Machine-learning estimates, not calculations

Si2N2O (Cmc21), As migration by the interstitial mechanism, orthorhombic, charge +3 by ML-HSE06 hybrid DFT -> migration barrier 0.96 eV
sapphire (Al₂O₃), Feᵢ-Ti_{Al} pair by surrogate HSE06 hybrid DFT -> E_bind for neutral defects (energy released on pairing) 0.75 eV
monoclinic ZrO₂, Coᵢ-Sc_{Zr} pair by ML-estimated HSE06 hybrid DFT -> E_bind for Sc_{Zr}¹⁻ + Coᵢ¹⁺ -> (Sc_{Zr}–Coᵢ)⁰ (energy released on pairing) 0.45 eV
4H-SiC (P6₃mc), diffusion of the Cd_{C}-V_{C} complex, q = 0 by ML-r2SCAN meta-GGA -> migration barrier 4.89 eV
wurtzite GaN (P63mc), Li on Ga's site next to Lu on Ga's site by ML-predicted HSE06 hybrid DFT -> E_bind for Li_{Ga}¹⁺ + Lu_{Ga}⁰ -> (Li_{Ga}–Lu_{Ga})¹⁺ (energy released on pairing) 0.35 eV
cubic Sc₂O₃ (Ia-3), Liᵢ-La_{Sc} pair by surrogate HSE06 hybrid DFT -> E_bind for La_{Sc}¹⁺ + Liᵢ¹⁺ -> (La_{Sc}–Liᵢ)²⁺ (energy released on pairing) -0.08 eV
zinc blende boron nitride, boron-site copper complexed with boron-site iron by estimated HSE06 hybrid DFT -> E_bind for EF at the VBM (energy released on pairing) 0.73 eV
β-Si₃N₄, Naᵢ-La_{Si} pair by ML-estimated HSE06 hybrid DFT -> E_bind for La_{Si}¹⁻ + Naᵢ¹⁻ -> (La_{Si}–Naᵢ)²⁻ (energy released on pairing) 0.21 eV